Calculated results with some random noise added

When the (Zr_Hf + H_i) complex in monoclinic HfO2 is calculated with approximate HSE06, the binding energy (positive if they attract) (between neutral defects) is 0.12 eV. We ran approximate HSE06 on O vacancy in MgO (Fm-3m) and found that its transition level above valence band (+1/0) is 3.96 eV. We ran approximate HSE06 on the (O_P + P_In) complex in ZB InP and found that its transition level above valence band (+3/+1) is -0.4 eV. When the (O_S + Ti_Mo) complex in 2H-MoS2 is calculated with approximate HSE06, the transition level above valence band (0/-1) is 0.65 eV. We ran approximate HSE06 on silver diffusing interstitially in ordered Si0.5Ge0.5 (F-43m, no. 216) (ordered zinc-blende, q=+1) and found that its migration barrier (in all three dimensions) is 0.29 eV. We ran approximate HSE06 on As on Ge's site next to N on Ge's site in diamond-cubic Ge (Fd-3m) and found that its binding energy (positive if they attract) (Fermi level at the conduction band's bottom) is 0.91 eV. We ran approximate HSE06 on the (Ga_Al + H_i) complex in sapphire (Al2O3) and found that its binding energy (positive if they attract) (Ga_Al(0) + H_i(+1) → Ga_Al–H_i(+1)) is 0.04 eV. We ran approximate HSE06 on the (As_Si + N_Si) complex in diamond cubic Si (Fd-3m, no. 227) and found that its binding energy (positive if they attract) (between neutral defects) is 1.5 eV.